Machine-learning estimates, not calculations

At the ML-estimated HSE06 hybrid DFT level, the As$_{\mathrm{Zr}}$–B$_{\mathrm{Hf}}$ pair in HfZrO$_4$ (Pc, no. 7) (ordered alloy structure) shows an association energy (energy cost of separating the pair) for (As$_{\mathrm{Zr}}$-B$_{\mathrm{Hf}}$)$^{+2}$ from As$_{\mathrm{Zr}}^{+1}$ + B$_{\mathrm{Hf}}^{+1}$ of 0.68 eV.
According to estimated HSE06 hybrid DFT, the N$_{\mathrm{O}}$–Cu$_{\mathrm{i}}$ pair in m-ZrO$_2$ has an association energy (energy cost of separating the pair) for (N$_{\mathrm{O}}$-Cu$_{\mathrm{i}}$)$^{0}$ from N$_{\mathrm{O}}^{-1}$ + Cu$_{\mathrm{i}}^{+1}$ of 0.72 eV.
At the surrogate HSE06 hybrid DFT level, the As$_{\mathrm{O}}$–Mo$_{\mathrm{In}}$ pair in cubic In$_2$O$_3$ shows an association energy (energy cost of separating the pair) for neutral defects of 1.96 eV.
According to ML-predicted HSE06 hybrid DFT, the Ga$_{\mathrm{O}}$–Zn$_{\mathrm{Ti}}$ pair in anatase TiO$_2$ (I4$_1$/amd, no. 141) has an association energy (energy cost of separating the pair) for (Ga$_{\mathrm{O}}$-Zn$_{\mathrm{Ti}}$)$^{-3}$ from Ga$_{\mathrm{O}}^{-1}$ + Zn$_{\mathrm{Ti}}^{-2}$ of 0.24 eV.